{"formula": "Al0.75Ga0.25As0.875Sb0.125–AlxGa1−xAs (x = 0.0625) heterointerface on a (001) GaAs substrate", "xc": "ML-HSE06 + SOC", "remark": "this method failed a lab check", "conduction band offset ΔE_c (positive if lower in Al0.75Ga0.25As0.875Sb0.125) [eV]": -0.1}
{"formula": "GaAs0.125P0.625Sb0.25–GaAs1−xSbx (x = 0.125) heterointerface on a (110) GaAs substrate", "xc": "ML-HSE06 + SOC", "remark": "this method failed a lab check", "conduction band offset ΔE_c (positive if lower in GaAs0.125P0.625Sb0.25) [eV]": -0.3}
{"formula": "CdxMg1−xS (x = 0.1875)–Zn0.5625Mg0.4375S0.625Te0.375 heterointerface on a (110) GaAs substrate", "xc": "ML-HSE06 + SOC", "remark": "this method failed a lab check", "conduction band offset ΔE_c (positive if lower in Cd0.1875Mg0.8125S) [eV]": 0.1}
{"formula": "In0.25Ga0.75Sb/Al0.375Ga0.625As on InP(001)", "xc": "ML-HSE06 + SOC", "remark": "this method failed a lab check", "conduction band offset ΔE_c (positive if lower in In0.25Ga0.75Sb) [eV]": -0.2}
{"formula": "In0.875Ga0.125As/In0.25Al0.75As on In0.875Ga0.125As(001)", "xc": "ML-HSE06 + SOC", "remark": "this method failed a lab check", "conduction band offset ΔE_c (positive if lower in In0.875Ga0.125As) [eV]": 1.0}
{"formula": "MgSe/Al0.625Ga0.375As0.4375Sb0.5625 on GaP0.375Sb0.625(110)", "xc": "ML-HSE06 + SOC", "remark": "this method failed a lab check", "conduction band offset ΔE_c (positive if lower in MgSe) [eV]": 0.1}
{"formula": "In0.4375Ga0.5625As0.5625P0.4375–GaAs1−xPx (x = 0.3125) heterointerface on a (001) GaAs substrate", "xc": "ML-HSE06 + SOC", "remark": "this method failed a lab check", "conduction band offset ΔE_c (positive if lower in In0.4375Ga0.5625As0.5625P0.4375) [eV]": 0.3}
{"formula": "Si1−xGex (x = 0.5)–Ge heterointerface on a (001) Si0.71875Ge0.1875Sn0.09375 substrate", "xc": "ML-HSE06 + SOC", "remark": "this method failed a lab check", "conduction band offset ΔE_c (positive if lower in Si0.5Ge0.5) [eV]": 0.3}
{"formula": "Al0.9375Ga0.0625As0.375Sb0.625–AlAs1−xSbx (x = 0.9375) heterointerface on a (110) GaSb substrate", "xc": "ML-HSE06 + SOC", "remark": "this method failed a lab check", "conduction band offset ΔE_c (positive if lower in Al0.9375Ga0.0625As0.375Sb0.625) [eV]": 0.2}
{"formula": "In0.8125Ga0.1875As0.1875P0.6875Sb0.125–InP heterointerface on a (001) InP substrate", "xc": "ML-HSE06 + SOC", "remark": "this method failed a lab check", "conduction band offset ΔE_c (positive if lower in In0.8125Ga0.1875As0.1875P0.6875Sb0.125) [eV]": 0.1}
{"formula": "Si1−xGex (x = 0.53125)–Si heterointerface on a (001) Si0.40625Ge0.59375 substrate", "xc": "ML-HSE06 + SOC", "remark": "this method failed a lab check", "conduction band offset ΔE_c (positive if lower in Si0.46875Ge0.53125) [eV]": -0.5}
{"formula": "InAs–AlxGa1−xSb (x = 0.9375) heterointerface on a (001) GaP substrate", "xc": "ML-HSE06 + SOC", "remark": "this method failed a lab check", "conduction band offset ΔE_c (positive if lower in InAs) [eV]": 0.4}
{"formula": "Hg0.5625Mg0.4375Se0.1875Te0.8125–Hg0.5Mg0.5Se0.4375Te0.5625 heterointerface on a (001) ZnTe substrate", "xc": "ML-HSE06 + SOC", "remark": "this method failed a lab check", "conduction band offset ΔE_c (positive if lower in Hg0.5625Mg0.4375Se0.1875Te0.8125) [eV]": 0.0}
{"formula": "InAs–InxAl1−xAs (x = 0.4375) heterointerface on a (001) GaSb substrate", "xc": "ML-HSE06 + SOC", "remark": "this method failed a lab check", "conduction band offset ΔE_c (positive if lower in InAs) [eV]": 0.7}
{"formula": "GaAs1−xSbx (x = 0.3125)–InAs heterointerface on a (110) GaAs substrate", "xc": "ML-HSE06 + SOC", "remark": "this method failed a lab check", "conduction band offset ΔE_c (positive if lower in GaAs0.6875Sb0.3125) [eV]": -0.6}
{"formula": "Si–In0.25Al0.5Ga0.25As0.0625P0.9375 heterointerface on a (110) Ge substrate", "xc": "ML-HSE06 + SOC", "remark": "this method failed a lab check", "conduction band offset ΔE_c (positive if lower in Si) [eV]": 0.5}
{"formula": "InAs1−xPx (x = 0.8125)–InxGa1−xP (x = 0.9375) heterointerface on a (001) GaAs substrate", "xc": "ML-HSE06 + SOC", "remark": "this method failed a lab check", "conduction band offset ΔE_c (positive if lower in InAs0.1875P0.8125) [eV]": 0.1}
{"formula": "InxAl1−xAs (x = 0.5)–InAs1−xSbx (x = 0.125) heterointerface on a (001) GaSb substrate", "xc": "ML-HSE06 + SOC", "remark": "this method failed a lab check", "conduction band offset ΔE_c (positive if lower in In0.5Al0.5As) [eV]": -0.6}
{"formula": "AlxGa1−xSb (x = 0.5)–In0.1875Al0.5Ga0.3125P0.1875Sb0.8125 heterointerface on a (001) In0.75Al0.25As substrate", "xc": "ML-HSE06 + SOC", "remark": "this method failed a lab check", "conduction band offset ΔE_c (positive if lower in Al0.5Ga0.5Sb) [eV]": 0.0}
{"formula": "GaAs0.3125P0.6875/AlSb on GaAs(001)", "xc": "ML-HSE06 + SOC", "remark": "this method failed a lab check", "conduction band offset ΔE_c (positive if lower in GaAs0.3125P0.6875) [eV]": -0.2}
{"formula": "GaP1−xSbx (x = 0.5625)–InxGa1−xAs (x = 0.375) heterointerface on a (110) AlAs substrate", "xc": "ML-HSE06 + SOC", "remark": "this method failed a lab check", "conduction band offset ΔE_c (positive if lower in GaP0.4375Sb0.5625) [eV]": -0.4}
{"formula": "Cd0.25Zn0.75O/GaN on Al0.5Ga0.5N(0001)", "xc": "ML-HSE06 + SOC", "remark": "this method failed a lab check", "conduction band offset ΔE_c (positive if lower in Cd0.25Zn0.75O) [eV]": 0.9}
{"formula": "InAs0.5625P0.4375/In0.25Al0.75As0.1875Sb0.8125 on InAs(001)", "xc": "ML-HSE06 + SOC", "remark": "this method failed a lab check", "conduction band offset ΔE_c (positive if lower in InAs0.5625P0.4375) [eV]": 1.2}
{"formula": "AlxGa1−xP (x = 0.5)–In0.0625Al0.875Ga0.0625Sb heterointerface on a (001) GaSb substrate", "xc": "ML-HSE06 + SOC", "remark": "this method failed a lab check", "conduction band offset ΔE_c (positive if lower in Al0.5Ga0.5P) [eV]": 1.0}
{"formula": "In0.1875Al0.125Ga0.6875As0.75P0.25–InxGa1−xP (x = 0.625) heterointerface on a (001) GaAs substrate", "xc": "ML-HSE06 + SOC", "remark": "this method failed a lab check", "conduction band offset ΔE_c (positive if lower in In0.1875Al0.125Ga0.6875As0.75P0.25) [eV]": 0.0}
{"formula": "In0.125Ga0.875Sb/Al0.4375Ga0.5625As0.625Sb0.375 on InP(110)", "xc": "ML-HSE06 + SOC", "remark": "this method failed a lab check", "conduction band offset ΔE_c (positive if lower in In0.125Ga0.875Sb) [eV]": 0.1}
{"formula": "In0.6875Al0.3125As0.3125P0.6875/Al0.75Ga0.25As0.6875Sb0.3125 on InP(110)", "xc": "ML-HSE06 + SOC", "remark": "this method failed a lab check", "conduction band offset ΔE_c (positive if lower in In0.6875Al0.3125As0.3125P0.6875) [eV]": 0.4}
{"formula": "In0.875Al0.125As0.9375P0.0625–Al0.5Ga0.5As0.5625Sb0.4375 heterointerface on a (001) In0.0625Ga0.9375As substrate", "xc": "ML-HSE06 + SOC", "remark": "this method failed a lab check", "conduction band offset ΔE_c (positive if lower in In0.875Al0.125As0.9375P0.0625) [eV]": 0.8}
{"formula": "CdSe1−xTex (x = 0.4375)–HgxMg1−xTe (x = 0.3125) heterointerface on a (001) MgTe substrate", "xc": "ML-HSE06 + SOC", "remark": "this method failed a lab check", "conduction band offset ΔE_c (positive if lower in CdSe0.5625Te0.4375) [eV]": 0.5}
{"formula": "AlP1−xSbx (x = 0.6875)–In0.0625Al0.9375As0.5625P0.4375 heterointerface on a (110) InAs substrate", "xc": "ML-HSE06 + SOC", "remark": "this method failed a lab check", "conduction band offset ΔE_c (positive if lower in AlP0.3125Sb0.6875) [eV]": -0.5}
{"formula": "InAs–InxAl1−xAs (x = 0.375) heterointerface on a (001) GaSb substrate", "xc": "ML-HSE06 + SOC", "remark": "this method failed a lab check", "conduction band offset ΔE_c (positive if lower in InAs) [eV]": 0.8}
{"formula": "InAs1−xPx (x = 0.4375)–Ge heterointerface on a (001) InP substrate", "xc": "ML-HSE06 + SOC", "remark": "this method failed a lab check", "conduction band offset ΔE_c (positive if lower in InAs0.5625P0.4375) [eV]": 0.1}